Calculated results with some random noise added

| formula | space group | system | method | remark | result |
|---|---|---|---|---|---|
| La2O3 | - | Cr atom at an interstitial site with charge +3, hexagonal, unpaired electrons: 3 | approximate r2SCAN | The lowest form's or the saddle's largest moves, in the smaller cell and then in HSE06, add up to over 0.8 Å, so HSE06's value is less sure | migration energy (within the (0 0 1) plane) 1.35 eV |
| bixbyite In2O3 | Ia-3 | Mo on the In site beside a F_O substitution | approximate HSE06 | - | +3/+2 level, VBM-referenced 2.27 eV |
| ZrO2 | P21/c | migration of interstitial palladium, monoclinic, charge +2 | approximate r2SCAN | - | migration energy (within the (1 0 0) plane) 3.36 eV |
| 4H-SiC | P63mc | nearest-neighbour configuration of a single B atom replacing Si and C on the Si sublattice | approximate HSE06 | - | ε(+1/0) − E_V 1.07 eV |
| α-GaN | - | C_Ga-N_i complex | approximate HSE06 | - | binding energy of the pair in charge state +3 1.88 eV |
| Al2O3 | C2/m | S migration by the vacancy mechanism, θ-phase, on O's site, paired with a vacancy of O, charge +2 | approximate r2SCAN | - | migration barrier (along [0 1 0]) 2.55 eV |
| beta-Ga2O3 | C2/m | first-neighbour pair formed by the N_O substitutional defect and Be on the Ga sublattice | approximate HSE06 | Be_Ga–N_O(+2) has rearranged away from the named sites; the host may rearrange around Be_Ga–N_O(+2) | fixed-charge binding energy for Be_Ga(0) + N_O(+2) → Be_Ga–N_O(+2) 1.59 eV |
| α-quartz SiO2 | P3221 | hafnium at a silicon site next to substitutional phosphorus on the silicon sublattice | approximate HSE06 | - | neutral complex dissociation energy 0.4 eV |